- Mg25In3Ga2Cu6Sn in Amm2: ML-r²SCAN α_s (opaque sample) 18.8 %
- Hf4Al3Cu in Pmmm: ML-r²SCAN α_s (opaque sample) 41.7 %
- Hf-Pt-Cu compound HfPt2Cu in P4/mmm: ML-r²SCAN α_s (opaque sample) 47.3 %
- Ta-W-Rh compound Ta4WRh5 in P4/mmm: ML-r²SCAN α_s (opaque sample) 36.2 %